Ca4SbPTe2 (R-3m, #166)
functional: ML-r2SCAN+rVV10
stiffness coefficient c11: 82 GPa

BaMnH4 (Cmc21, #36)
functional: ML-DFT (r2SCAN)
stiffness coefficient c11: 89 GPa

Y8Si3SrTe4 (Pm-3m, #221)
functional: ML-r2SCAN+rVV10
stiffness coefficient c11: 134 GPa

InNbB2O6 (Pmn21, #31)
functional: ML-DFT (r2SCAN)
stiffness coefficient c11: 121 GPa

Pd2MnAu (Fm-3m, #225)
functional: ML-DFT (r2SCAN)
stiffness coefficient c11: 185 GPa

La7Dy7V7SbPd9Pt9 (I-4m2)
functional: ML-DFT (r2SCAN)
stiffness coefficient c11: 160 GPa

LaMgAs (P-6m2, #187)
functional: ML-DFT (r2SCAN)
stiffness coefficient c11: 119 GPa

Ta8Ga2Si (C2/m)
functional: ML-DFT (r2SCAN)
stiffness coefficient c11: 302 GPa

ZrNb6P4 (P-6m2, #187)
functional: ML-DFT (r2SCAN)
stiffness coefficient c11: 295 GPa

CuC4N10H10Cl2 (P-1, #2)
functional: ML-r2SCAN+rVV10
stiffness coefficient c11: 37 GPa

TmZn2 (I4/mmm, #139)
functional: ML-DFT (r2SCAN)
stiffness coefficient c11: 120 GPa

SrSc4Zn5 (P4/mmm)
functional: ML-DFT (r2SCAN)
stiffness coefficient c11: 94 GPa

Mg6Ag5Cu (Cmmm, #65)
functional: ML-DFT (r2SCAN)
stiffness coefficient c11: 138 GPa

ordered ScSb0.75P0.25 (Cmmm, #65)
functional: ML-DFT (r2SCAN)
stiffness coefficient c11: 140 GPa

NdCrFe3WO10 (P21, #4)
functional: ML-r2SCAN+U and HSE06
stiffness coefficient c11: 297 GPa

SrAg2Ga2 (P4/nmm, #129)
functional: ML-DFT (r2SCAN)
stiffness coefficient c11: 95 GPa

Ta2V2Fe6Sb6Mo (P4/nmm, #129)
functional: ML-DFT (r2SCAN)
stiffness coefficient c11: 196 GPa

LaCuAsO (P4/nmm, #129)
functional: ML-DFT (r2SCAN)
stiffness coefficient c11: 164 GPa

LuRhGe2 (Immm)
functional: ML-r2SCAN+rVV10
stiffness coefficient c11: 208 GPa

Sr2MgAg3Bi4 (Pmmn, #59)
functional: ML-r2SCAN+rVV10
stiffness coefficient c11: 73 GPa

La5Ag4In (P4/mmm, #123)
functional: ML-DFT (r2SCAN)
stiffness coefficient c11: 69 GPa

BiGaGe6O16 (P-1)
functional: ML-DFT (r2SCAN)
stiffness coefficient c11: 398 GPa

Ca3Fe4B4C3 (I4/mmm, #139)
functional: ML-DFT (r2SCAN)
stiffness coefficient c11: 228 GPa

Bi6AsO12 (R-3, #148)
functional: ML-DFT (r2SCAN)
stiffness coefficient c11: 135 GPa